Predictions of a model fitted to DFT.

ML-r2SCAN gives Co59Ga8Zr33 glass (remark: a learned potential made the glass) a density of 7.9 g/cm³.
ML-r2SCAN+rVV10 gives amorphous S8Se74Zr18 (remark: a learned potential made the glass) a density of 4.4 g/cm³.
ML-r2SCAN+rVV10 gives amorphous Ti33Ge26Zr24Si17 oxide (remark: a learned potential made the glass) a density of 4.0 g/cm³.
ML-r2SCAN+rVV10 gives amorphous Zn68In20Sn12 oxide (remark: a learned potential made the glass) a density of 6.1 g/cm³.